{"formula": "interface between crystalline TiCaC2 and HfO2", "xc": "ML-r2SCAN", "remark": "a learned potential made the glass", "work of adhesion Wad for rigid separation [J/m²]": 3.20}
{"formula": "interface between crystalline Ta3HfC4 and ZrO2", "xc": "ML-r2SCAN", "remark": "a learned potential made the glass", "work of adhesion Wad for rigid separation [J/m²]": 2.16}